Predictions of a model fitted to DFT for known or invented materials:

Calculations on the (303̄2) facet of tantalum beryllium boride (Ta₃BeB₅) (space group P6̄2m) with ML-r2SCAN yield a specific surface energy of 2.40 J/m^2.
Calculations on the V(110)/Li₂SiO₃(100) interface with ML-r2SCAN+rVV10 with HSE06 band edges yield a φ_Bn of 1.98 eV.
With ML-r2SCAN, we obtain for Au3Ge5Sb (space group P2/m) a ħω_p of 4.42 eV.
With ML-r2SCAN, we obtain for the (0 1 0) facet of Sr₂MgPt intermetallic (space group Cmcm) a work function φ of 2.42 eV.
With ML-r2SCAN+rVV10, we obtain for BiYTe3 (space group Pnma) an estimated energy band gap of 1.16 eV.
With ML-r2SCAN, we obtain for NdO_x-inserted amorphous SiO₂/HfO₂ at a cation dose of 3.6×10¹⁴ cm⁻² (remark: a learned potential made the glass; this method failed a lab check; the HfO2 is largely crystalline) a ΔV_th of -0.574 V.
With ML-r2SCAN+rVV10, we obtain for the (1 0 0) facet of Mg₂(CH₂O₂N)(GaO₃) (space group C2) an ionization potential (IP) of 6.43 eV.
With ML-r2SCAN+D3, we obtain for non-crystalline Si₇Sb₁₄Te₄₇Se₃₂ (at.%) (remark: a learned potential made the glass) an energy of formation per atom of -0.06 eV per atom.
With ML-r2SCAN, we obtain for FeP4 (space group P-1) (remark: without LO-TO splitting) a highest optical phonon frequency at Γ of 515 cm⁻¹.
With ML-r2SCAN, we obtain for Y2ScCuN (space group P4/mmm) a ΔH_f of -0.84 eV per atom.
With ML-HSE06, we obtain for BiH₂Cl (space group R3̄m) an estimated energy band gap of 2.45 eV.
Calculations on interstitial Ca in CaMg2As2 (space group P-3m1) with ML-HSE06 (remark: further charges may be stable) yield a transition level ε(+/0) measured from the VBM of 1.93 eV.